Crystal & Functional & Equilibrium interfacial distance d$_0$ [angstrom] \\
\hline
Cd (0001) in contact with WO$_3$ (−101) & ML-r²SCAN+rVV10 & 2.08 \\
Au (001) in contact with ZnF$_2$ (100) & ML-r²SCAN+rVV10 & 2.42 \\
Ta (110) in contact with V$_2$C (111) & ML-r²SCAN+rVV10 & 1.48 \\
CuZn(110) on Ca-ended CaTiO3(010) (orthorhombic perovskite structure) & ML-r²SCAN+rVV10 & 2.55 \\
Tl (0001) in contact with HfSi (111) & ML-r²SCAN+rVV10 & 1.86 \\
Mo (110) in contact with Sn-terminated SrSnO$_3$ (010) & ML-r²SCAN+rVV10 & 1.48 \\
TiAl (101) in contact with rutile-structured GeO$_2$ (100) & ML-r²SCAN+rVV10 & 1.04 \\
Ag (001) in contact with Ti-terminated Ti$_2$SC (0001) & ML-r²SCAN+rVV10 & 2.35 \\
Tl (0001) in contact with VSi-terminated V$_3$Si (001) & ML-r²SCAN+rVV10 & 2.19 \\
Cd(0001) on B-ended TaB2(0001) (aluminium diboride structure) & ML-r²SCAN+rVV10 & 2.49 \\
Pd (111) in contact with HfGeO$_4$ (112) & ML-r²SCAN+rVV10 & 1.77 \\
Tl(0001) on MoB(110) (α-MoB structure) & ML-r²SCAN+rVV10 & 2.23 \\
Tl (0001) in contact with BeO (11−20) & ML-r²SCAN+rVV10 & 3.11 \\
Zr (0001) in contact with Zr-terminated SrZrO$_3$ (010) & ML-r²SCAN+rVV10 & 1.59 \\
Be (0001) in contact with TiC (110) & ML-r²SCAN+rVV10 & 1.50 \\
Cu3Au(111) on Sr-ended SrHfO3(101) (orthorhombic perovskite structure) & ML-r²SCAN+rVV10 & 2.50 \\
TiAl(101) on Ta2C(01−11) (anti-CdI2 structure) & ML-r²SCAN+rVV10 & 2.20 \\
Ni(001) on Mo2C(111) (ζ-Fe2N structure) & ML-r²SCAN+rVV10 & 1.35 \\
Tl(0001) on ZnO(11−20) (wurtzite structure) & ML-r²SCAN+rVV10 & 2.40 \\
Pb (001) in contact with BaSO$_4$ (100) & ML-r²SCAN+rVV10 & 2.56 \\
CoAl (110) in contact with LaGaO$_3$ (100) & ML-r²SCAN+rVV10 & 1.45 \\
Cd (0001) in contact with LaAlO$_3$ (11−20) & ML-r²SCAN+rVV10 & 2.53 \\
Ag (001) in contact with NaTaO$_3$ (001) & ML-r²SCAN+rVV10 & 2.17 \\
CuAu (101) in contact with ReB$_2$ (11−20) & ML-r²SCAN+rVV10 & 1.93 \\
Cu$_3$Au (111) in contact with SnO$_2$ (110) & ML-r²SCAN+rVV10 & 1.67 \\
RuAl (110) in contact with HfSi (210) & ML-r²SCAN+rVV10 & 1.85 \\
Cu3Au(111) on LiYF4(112) (scheelite structure) & ML-r²SCAN+rVV10 & 2.17 \\
CuZn (110) in contact with corundum-structured In$_2$O$_3$ (0001) & ML-r²SCAN+rVV10 & 1.98 \\
Al (111) in contact with CeO$_2$ (110) & ML-r²SCAN+rVV10 & 1.80 \\
V (110) in contact with Sc-terminated ScB$_2$ (0001) & ML-r²SCAN+rVV10 & 2.55 \\
V (110) in contact with Hf-terminated SrHfO$_3$ (101) & ML-r²SCAN+rVV10 & 1.57 \\
Fe (110) in contact with VC (110) & ML-r²SCAN+rVV10 & 1.55 \\